Estimates, from a fitted model

# ML-estimated band-gap energy [eV]; ML-estimated thermal conductivity [W/(cm K)]
Ga1.5Na1.94Se1.06: 1.50, 0.0193
NdSO4: 7.18, 0.0318
Nd3ScS5Br2: 2.31, 0.0082
Tl4Pb0.3Ba0.7Se3: 0.84, 0.00398
CuIn0.51Al0.49Te2 (space group I-42d): 1.43, 0.0298
Ba2Na2Fe10MoO21: 1.92, 0.0289
Cd1.9Cu0.1P3I: 1.80, 0.0150
Sr3Si(SbSe4)2: 1.35, 0.00493
TaPbSe3: 0.25, 0.0076
BaRu2N6: 0.97, 0.126
Ba3Yb1.98La0.02O5H2: 1.50, 0.0170
V3Cr8BMo3O30: 1.86, 0.0429
Tb2NiMnS6: 0.77, 0.0137
K3Ta2As0.95P0.05Se11 (space group Cc): 1.58, 0.0064
K3In2Sb3: 0.80, 0.0137
N2S3I0.4Cl0.6: 2.24, 0.0178
TaHS2O7: 4.46, 0.0235
ZnSe0.12S0.88: 3.32, 0.073
CuIn0.8Ga0.2S2: 1.60, 0.0350
Ca2.74Dy1.26Sb3: 0.60, 0.0154
KGdY3Al5S14: 3.05, 0.0126
Al0.7Ga0.3Sb (space group F-43m): 1.32, 0.173
KGaSnS4: 2.81, 0.0136
CoO6Pt3 (space group Cmmm): 0.99, 0.091